Estimates for ideal, clean interfaces

- NbIr(101)/trigonal La2O3(01-11) stack: surrogate r2SCAN+rVV10 (remark: this method failed a lab check: work of separation) work of separation 1.67 J/m²
- Cmcm Y3Ge4(001) on R-3m LaCuO2(11-20): surrogate r2SCAN+rVV10 (remark: this method failed a lab check: work of separation) work of separation 1.26 J/m²
- W2B(101)/Sc2C(0001) stack: surrogate r2SCAN+rVV10 work of separation 3.75 J/m²
- BaSrTi2O6(100) [perovskite (110)]/ZnSe(110) stack: surrogate r2SCAN+rVV10 work of separation 0.7 J/m²
- Fm-3m NiSi2(111) on Pm-3m TmIn3(110): surrogate r2SCAN+rVV10 work of separation 1.85 J/m²
- TaO2(101)/ScAlN2(100) [wurtzite (11-20)] stack: surrogate r2SCAN+rVV10 (remark: this method failed a lab check: work of separation) work of separation 2.79 J/m²
- Cmcm FeAl6(100) on Pnma IrSi(101): surrogate r2SCAN+rVV10 work of separation 2.87 J/m²
- Fm-3m AgCl(110) on Pnnm OsAs2(010): surrogate r2SCAN+rVV10 work of separation 1.21 J/m²
- Na2Se(110)/K2PtCl6(100) stack: surrogate r2SCAN+rVV10 work of separation 0.41 J/m²
- Ag(110)/SrPd2(111) stack: surrogate r2SCAN+rVV10 work of separation 1.79 J/m²
- P6/mmm YB2(10-11) on P4/mbm RbAlF4(001): surrogate r2SCAN+rVV10 (remark: this method failed a lab check: work of separation) work of separation 0.18 J/m²
- Co2B(110)/Mo2N(101) stack: surrogate r2SCAN+rVV10 work of separation 5.19 J/m²